# Properties predicted by machine learning for known or invented materials

orthorhombic Pr$_{3}$GaO$_{6}$ (space group #36) / ML-HSE (remark: 4f levels left out) / predicted bandgap 5.29 eV
SrZnCdGeS4 (space group P-42m) / ML-HSE / predicted bandgap 1.57 eV
Sc2GaO4 (space group C2/m) / ML-HSE / predicted bandgap 4.11 eV
monoclinic AgSc$_{2}$O$_{2}$(AsO$_{4}$) (space group #15) / ML-HSE / predicted bandgap 3.90 eV
triclinic ZnAl$_{2}$SnO$_{6}$ (space group #2) / ML-HSE / predicted bandgap 4.25 eV
monoclinic Ca$_{4}$BeZnSnS$_{7}$ (space group #11) / ML-DD-r2SCANH with spin-orbit coupling / predicted bandgap 2.54 eV
hexagonal Co$_{3}$Sc$_{2}$FeO$_{6}$ (space group #193) / ML-HSE / predicted bandgap 2.20 eV
triclinic C$_{18}$H$_{32}$CuN$_{2}$O$_{16}$ (space group #2) / ML-HSE / predicted bandgap 3.84 eV
Sr29La2O32 (space group Cmmm) / ML-HSE / predicted bandgap 4.65 eV
AgBe2BTe4 (space group Cc) / ML-HSE06+D3 / predicted bandgap 1.93 eV
rhombohedral Ba$_{7}$In(AlO$_{3}$)$_{6}$ (space group #148) / ML-HSE / predicted bandgap 0.97 eV
ZnS2O6Cl2 (space group P-3) / ML-HSE / predicted bandgap 6.08 eV